Estimated by a model fitted to DFT

ML-estimated HSE06 hybrid DFT predicts that a defect pair of Si replacing Ga and Mo replacing Ga in wurtzite GaN has an Eb for Mo_Ga[2+] + Si_Ga[+] → (Mo_Ga-Si_Ga)[3+] (> 0 is attractive) of -0.86 eV.

ML-estimated HSE06 hybrid DFT predicts that a vacancy of Te next to a vacancy of Te in ZnTe (space group F-43m) has an Eb for EF at midgap (> 0 is attractive) of 0.41 eV.

ML-HSE06 hybrid DFT predicts that a defect pair of F replacing O and Al replacing In in GaInO4Zn (space group #10) (ordered alloy structure) has an Eb for neutral defects (> 0 is attractive) of 0.2 eV.

ML-estimated HSE06 hybrid DFT gives a defect pair of vanadium in an interstitial position and C in an interstitial position in diamond cubic Si (space group #227) an Eb for C_i[0] + vanadium_i[0] → (C_i-vanadium_i)[0] (> 0 is attractive) of 2.29 eV.

ML-predicted HSE06 hybrid DFT predicts that Ca on Zr's site next to P on Zr's site in monoclinic ZrO2 (space group P21/c) has an Eb for Fermi level at the host's own trapped hole's level (> 0 is attractive) of 0.83 eV.

ML-estimated HSE06 hybrid DFT gives C on Zn's site next to La on Zn's site in wurtzite ZnO (space group P63mc) an Eb for C_Zn[0] + La_Zn[+] → (C_Zn-La_Zn)[+] (> 0 is attractive) of 0.84 eV.

estimated HSE06 hybrid DFT predicts that a defect pair of a native N interstitial and C in an interstitial position in wurtzite AlN (space group #186) has an Eb for C_i[2+] + N_i[+] → (C_i-N_i)[3+] (> 0 is attractive) of 1.69 eV.

ML-estimated HSE06 hybrid DFT predicts that Al on C's site next to Ca on C's site in C (space group Fd-3m) has an Eb for Al_C[0] + Ca_C[+] → (Al_C-Ca_C)[+] (> 0 is attractive) of 4.82 eV.

ML-estimated HSE06 hybrid DFT gives Sb on Si's site next to Sc on Si's site in 4H-SiC (space group P63mc) an Eb for EF at midgap (> 0 is attractive) of 0.34 eV.

ML-estimated HSE06 hybrid DFT predicts that Na on Ga's site next to a vacancy of O in β-Ga2O3 (space group C2/m) has an Eb for Na_Ga[-] + V_O[2+] → (Na_Ga-V_O)[+] (> 0 is attractive) of 1.87 eV.

surrogate HSE06 hybrid DFT predicts that F on N's site next to Nb on B's site in BN (space group F-43m) has an Eb for F_N[2+] + Nb_B[2+] → (F_N-Nb_B)[4+] (> 0 is attractive) of -1.9 eV.

ML-estimated HSE06 hybrid DFT gives a defect pair of P replacing Si and Ca replacing Si in zinc blende GeSi (ordered alloy structure) an Eb for Ca_Si[2-] + P_Si[+] → (Ca_Si-P_Si)[-] (> 0 is attractive) of 0.71 eV.

ML-estimated HSE06 hybrid DFT predicts that a defect pair of Y replacing Hf and Cd replacing Zr in HfO4Zr (space group #7) (ordered alloy structure) has an Eb for Cd_Zr[+] + Y_Hf[0] → (Cd_Zr-Y_Hf)[+] (> 0 is attractive) of 0.7 eV.

ML-HSE06 hybrid DFT predicts that a defect pair of Ta replacing Al and Mg replacing Al in theta-Al2O3 has an Eb for Mg_Al[-] + Ta_Al[+] → (Mg_Al-Ta_Al)[0] (> 0 is attractive) of 0.65 eV.

ML-predicted HSE06 hybrid DFT predicts that a defect pair of Ni in an interstitial position and a lattice vacancy in diamond-cubic Ge (space group #227) has an Eb for V_Ge[0] + Ni_i[0] → (V_Ge-Ni_i)[0] (> 0 is attractive) of 1.31 eV.

ML-estimated HSE06 hybrid DFT gives a defect pair of Nb replacing Mo and Ga replacing Mo in 2H-MoS2 (space group #194) an Eb for Ga_Mo[2-] + Nb_Mo[-] → (Ga_Mo-Nb_Mo)[3-] (> 0 is attractive) of -0.85 eV.

ML-HSE06 hybrid DFT predicts that a defect pair of Nb replacing W and Nb replacing W in 2H-S2W has an Eb for neutral defects (> 0 is attractive) of -0.63 eV.

ML-estimated HSE06 hybrid DFT predicts that a defect pair of Si replacing Sn and Mg replacing Sn in rutile O2Sn (space group #136) has an Eb for Mg_Sn[0] + Si_Sn[0] → (Mg_Sn-Si_Sn)[0] (> 0 is attractive) of 0.93 eV.

ML-estimated HSE06 hybrid DFT predicts that a defect pair of In replacing Si and C replacing Si in beta-N4Si3 has an Eb for EF at the VBM (> 0 is attractive) of 1.01 eV.

ML-HSE06 hybrid DFT predicts that a defect pair of P replacing In and Mn replacing In in bixbyite In2O3 has an Eb for neutral defects (> 0 is attractive) of 0.38 eV.

ML-HSE06 hybrid DFT gives Y on Mg's site next to interstitial Li in MgO (space group Fm-3m) an Eb for Y_Mg[0] + Li_i[+] + e⁻ → (Y_Mg-Li_i)[0] (> 0 is attractive) of 0.53 eV.

ML-estimated HSE06 hybrid DFT gives a defect pair of Fe in an interstitial position and Zr replacing Hf in hafnon (HfO4Si) an Eb for Zr_Hf[-] + Fe_i[-] → (Zr_Hf-Fe_i)[2-] (> 0 is attractive) of 0.36 eV.

ML-estimated HSE06 hybrid DFT predicts that a defect pair of Mn in an interstitial position and Al replacing Cd in cubic CdTe has an Eb for neutral defects (> 0 is attractive) of 0.13 eV.

estimated HSE06 hybrid DFT gives O on Se's site next to Te on Se's site in 2H-WSe2 (space group P63/mmc) an Eb for O_Se[0] + Te_Se[0] → (O_Se-Te_Se)[0] (> 0 is attractive) of 0.1 eV.

ML-predicted HSE06 hybrid DFT predicts that Li on Al's site next to P on Al's site in rhombohedral LaAlO3 (space group R-3c) has an Eb for Li_Al[2-] + P_Al[2+] → (Li_Al-P_Al)[0] (> 0 is attractive) of 0.81 eV.

ML-HSE06 hybrid DFT predicts that a defect pair of P replacing Ga and Na replacing Ga in zinc blende AsGa (space group #216) has an Eb for Na_Ga[2-] + P_Ga[2+] → (Na_Ga-P_Ga)[0] (> 0 is attractive) of 1.38 eV.

ML-estimated HSE06 hybrid DFT gives a defect pair of Te replacing Se and Li replacing Zn in zinc blende SeZn (space group #216) an Eb for Li_Zn[-] + Te_Se[2+] → (Li_Zn-Te_Se)[+] (> 0 is attractive) of 1.18 eV.

ML-estimated HSE06 hybrid DFT gives Cu on Hf's site next to interstitial Cu in monoclinic HfO2 (space group P21/c) an Eb for Cu_Hf[2-] + Cu_i[2+] → (Cu_Hf-Cu_i)[0] (> 0 is attractive) of 2.28 eV.

ML-HSE06 hybrid DFT predicts that a vacancy of O next to interstitial H in α-quartz SiO2 (space group P3221) has an Eb for EF at the CBM (> 0 is attractive) of 0.14 eV.

ML-estimated HSE06 hybrid DFT predicts that a defect pair of N in an interstitial position and Y replacing Ca in fluorite CaF2 has an Eb for neutral defects (> 0 is attractive) of 5.33 eV.

ML-HSE06 hybrid DFT gives a defect pair of vanadium in an interstitial position and Zn replacing Ga in zinc blende GaSb (space group #216) an Eb for Zn_Ga[-] + vanadium_i[+] → (Zn_Ga-vanadium_i)[0] (> 0 is attractive) of 0.4 eV.

surrogate HSE06 hybrid DFT predicts that a defect pair of Ta replacing Ga and an As antisite on the Ga site in CuAu-I ordered As2GaIn (space group #115) (ordered alloy structure) has an Eb for EF at the CBM (> 0 is attractive) of 0.39 eV.